Task: estimate the ML-DD-r2SCANH result for orthorhombic ZnGa2TiO6 in I212121, orthorhombic.
Answer: predicted energy band gap 5.25 eV

Task: estimate the ML-HSE06 hybrid DFT result for cubic BeSc2S4 in Fd-3m, cubic.
Answer: predicted energy band gap 1.40 eV

Q: What does ML-HSE06 hybrid DFT give for PbTiCl6 in C2/c?
A: The predicted energy band gap is 3.09 eV.

Task: estimate the ML-HSE06 hybrid DFT result for hexagonal CsLaO2 in P63/mmc, hexagonal.
Answer: predicted energy band gap 4.19 eV

Q: What does ML-DD-r2SCANH with spin-orbit coupling give for triclinic Sr21B6N20 in P1, triclinic?
A: The predicted energy band gap is 1.70 eV.

Task: estimate the ML-HSE06 hybrid DFT result for monoclinic Sr3SbAs in P21/c, monoclinic.
Answer: predicted energy band gap 1.30 eV

Q: What does ML-HSE06 hybrid DFT give for monoclinic Ca15VS16 in C2/m, monoclinic?
A: The predicted energy band gap is 2.83 eV.

Task: estimate the ML-DD-RSH-CAM result for monoclinic K2SeS2O6 in P21/c, monoclinic.
Answer: predicted energy band gap 7.25 eV

Q: What does ML-HSE06 hybrid DFT give for monoclinic C10H11NO8Zn in P21, monoclinic?
A: The predicted energy band gap is 4.04 eV.

Task: estimate the ML-DD-r2SCANH with spin-orbit coupling result for CuHgSi3Sb5 in C2.
Answer: predicted energy band gap 0.41 eV

Q: What does ML-HSE06 hybrid DFT give for cubic Ag3CrO4F in P-43m, cubic?
A: The predicted energy band gap is 2.40 eV.

Task: estimate the ML-HSE06 hybrid DFT result for rhombohedral CdCoSn2O6 in R3, rhombohedral.
Answer: predicted energy band gap 2.20 eV

Q: What does ML-HSE06 hybrid DFT give for triclinic Y3H13C6SO2 in P-1, triclinic?
A: The predicted energy band gap is 4.20 eV.

Task: estimate the ML-HSE06 hybrid DFT result for trigonal Nb3Pd5W3O5 in P3m1, trigonal.
Answer: predicted energy band gap 0.00 eV

Task: estimate the ML-DD-RSH-CAM result for TlNbO3 in Cc.
Answer: predicted energy band gap 3.53 eV

Q: What does ML-HSE06 hybrid DFT give for monoclinic Cs2Zr5ScCrO14 in C2/m, monoclinic?
A: The predicted energy band gap is 4.62 eV.

Q: What does ML-HSE06 hybrid DFT give for monoclinic FrMn5Se8 in C2/m, monoclinic?
A: The predicted energy band gap is 0.00 eV.

Task: estimate the ML-HSE06 hybrid DFT result for triclinic H28C24BrN5O14 in P-1, triclinic.
Answer: predicted energy band gap 3.05 eV

Task: estimate the ML-HSE06 hybrid DFT result for SrAgCuSe2 in P4/nmm.
Answer: predicted energy band gap 1.23 eV

Q: What does ML-HSE06 hybrid DFT give for monoclinic K3UI2Cl6 in C2/m, monoclinic?
A: The predicted energy band gap is 2.02 eV.

Task: estimate the ML-HSE06 hybrid DFT result for triclinic NaTl7Zn4Si4Te16 in P-1, triclinic.
Answer: predicted energy band gap 1.61 eV

Task: estimate the ML-G0W0 with spin-orbit coupling result for rhombohedral Bi2TeS2 in R-3m, rhombohedral.
Answer: predicted energy band gap 0.99 eV

Task: estimate the ML-HSE06 hybrid DFT result for Cs2Pd3HfTe6 in R-3m.
Answer: predicted energy band gap 1.00 eV

Q: What does ML-HSE06 hybrid DFT give for trigonal Sr3Mg2Hg2P4 in P-3m1, trigonal?
A: The predicted energy band gap is 0.71 eV.

Task: estimate the ML-HSE06 hybrid DFT result for MnZrO4 in I41md.
Answer: predicted energy band gap 2.57 eV

Q: What does ML-HSE06 hybrid DFT give for hexagonal Ca7H12I2 in P-6, hexagonal?
A: The predicted energy band gap is 4.55 eV.

Task: estimate the ML-HSE06 hybrid DFT result for orthorhombic Sr5TaN5 in Pbcm, orthorhombic.
Answer: predicted energy band gap 2.16 eV

Q: What does ML-HSE06 with spin-orbit coupling give for CuZn2AlS4 in I-4?
A: The predicted energy band gap is 3.11 eV.

Task: estimate the ML-HSE06 hybrid DFT result for hexagonal Sc2(SeO3)3·6H2O in P-62c, hexagonal.
Answer: predicted energy band gap 6.10 eV

Q: What does ML-HSE06 hybrid DFT give for ZnSc2CrO6 in P-1?
A: The predicted energy band gap is 2.36 eV.

Task: estimate the ML-HSE06 hybrid DFT result for rhombohedral K6Li3MgF20 in R32, rhombohedral.
Answer: predicted energy band gap 1.68 eV

Task: estimate the ML-HSE06 hybrid DFT result for Au4In2Ge in R-3m.
Answer: predicted energy band gap 0.00 eV